In$_2$SnO$_4$(NbO$_3$)$_2$ [#14], point defect V$_{\mathrm{In}}$, at the allowed chemical potentials that minimize its formation energy | ML-r²SCAN+rVV10 with HSE06 band edges (remark: further charges may be stable) | defect formation energy at the valence band maximum (q = +1) 3.7 eV
LaPS4 [I41/acd], Sc on La's site, in the growth that favours it most | ML-r²SCAN+rVV10 with HSE06 band edges (remark: further charges may be stable) | defect formation energy at the valence band maximum (q = +1) 0.3 eV
CdIn$_2$GeAs$_4$ [#121], point defect Sb$_{\mathrm{Ge}}$, at the allowed chemical potentials that minimize its formation energy | ML-r²SCAN+rVV10 with HSE06 band edges (remark: further charges may be stable) | defect formation energy at the valence band maximum (q = +1) 0.2 eV
CdTe [P6422], Cu on Cd's site, in the growth that favours it most | ML-r²SCAN+rVV10 with HSE06 band edges (remark: further charges may be stable) | defect formation energy at the valence band maximum (q = +1) 0.7 eV
GaAl$_7$N$_8$ [#8], point defect C$_{\mathrm{N}}$, at the allowed chemical potentials that minimize its formation energy | ML-r²SCAN with HSE06 band edges (remark: further charges may be stable) | defect formation energy at the valence band maximum (q = +1) 2.7 eV
Be$_3$GaAlSe$_6$ [#146], point defect Al$_{\mathrm{Ga}}$, at the allowed chemical potentials that minimize its formation energy | ML-r²SCAN with HSE06 band edges (remark: further charges may be stable) | defect formation energy at the valence band maximum (q = +1) 0.0 eV
Si$_3$N$_4$ [#227], point defect H$_{\mathrm{i}}$, at the allowed chemical potentials that minimize its formation energy | ML-r²SCAN with HSE06 band edges (remark: further charges may be stable) | defect formation energy at the valence band maximum (q = +1) 0.1 eV
Mg$_2$AsN$_3$ [#36], point defect H$_{\mathrm{i}}$, at the allowed chemical potentials that minimize its formation energy | ML-r²SCAN with HSE06 band edges (remark: further charges may be stable) | defect formation energy at the valence band maximum (q = +1) -0.7 eV